Machine-learning estimates, not calculations

{"compound": "C2/m Ta2Te3(20-1) on F-43m LiZnN(100)", "method": "ML-predicted r2SCAN+rVV10", "remark": "this method failed a lab check: work of separation", "ideal work of separation [J/m²]": 0.68}
{"compound": "rhombohedral HgIn(10-14) on an orthorhombic TiGe2(111) substrate", "method": "ML-predicted r2SCAN+rVV10", "ideal work of separation [J/m²]": 1.19}
{"compound": "Li(110) on MgB2(10−11) (aluminium diboride structure)", "method": "ML-predicted r2SCAN+rVV10", "remark": "this method has passed no lab check, and failed one on pairs that react", "ideal work of separation [J/m²]": 1.83}
{"compound": "hexagonal CdSe(10-10) on a hexagonal LaSeF(0001) substrate", "method": "ML-predicted r2SCAN+rVV10", "ideal work of separation [J/m²]": 0.82}